Machine-learning estimates, not calculations

| formula | method | remark | separation work [J/m^2] |
|---|---|---|---|
| Pt(001)/KTaO3(110) (cubic perovskite type) interface | estimated r²SCAN+rVV10 | this method failed a lab check: a work of adhesion's change between two substrates | 1.07 |